| Formula | Symmetry | Functional | Remark | Result |
|---|---|---|---|---|
| 1L-SnS2 on a Zn(10-10) electrode | - | ML-r2SCAN+rVV10 | - | rigid work of separation 0.54 J/m2 |
| amorphous 50.4In2O3·21.1SiO2·18SnO2·10.5WO3 | - | ML-r2SCAN+rVV10 | a learned potential made the glass | ΔEf -2.00 eV atom⁻¹ |
| interface of AlAsSb (Sb content 81.25%) with CdSe on InP(001) | - | ML-HSE06 with spin–orbit coupling | this method failed a lab check | VBM of the first layer relative to the second layer 1.16 eV |
| Y6OsGa2 | P-62m | ML-r2SCAN | - | estimated band-gap energy 0.00 eV |